Bi(0001) on an Al-terminated Ta2AlC(0001) substrate by ML-r²SCAN+rVV10 (remark: this method failed a lab check) -> work of interfacial separation per unit area 1.00 J/m²